Cu3NbO2Se2 [Cmm2], (110) surface by ML-RPBE => adsorption energy of C by RPBE 4.4 eV